| Compound | Space group | Theory | Effective mass of holes [m_0] |
|---|---|---|---|
| monoclinic C6H8I2N2Pu | P2/c, No. 13 | ML-r2SCAN+rVV10 | 7 |
| tetragonal Ge2O8ScTa | I-4m2, No. 119 | ML-r²SCAN | 2.8 |
| Fe(BH4)2 | I41/acd | ML-r²SCAN | 16 |
| tetragonal AgF4Si | I4/mcm, No. 140 | ML-r²SCAN | 8 |
| tetragonal CaCrGdO4 | I4mm, No. 107 | ML-r2SCAN+U | 3.1 |
| triclinic F6GeK | P-1, No. 2 | ML-r²SCAN | 16 |
| trigonal AgBr6NaTh | P-31c, No. 163 | ML-r2SCAN+rVV10 | 5 |
| Nb6AlGaO12 | R-3c | ML-r²SCAN | 2.6 |